Machine-learning estimates, not calculations

bixbyite In2O3 [Ia-3], nearest-neighbor pair of zinc at an indium site and beryllium replacing an indium atom | estimated HSE06 | association energy for Be_In(+1) + Zn_In(0) → Be_In–Zn_In(+1): 1.13 eV
monoclinic HfO2, Fe_Hf + V_Hf complex with charge -3 | estimated r2SCAN | kinetic barrier to long-range diffusion: 3.04 eV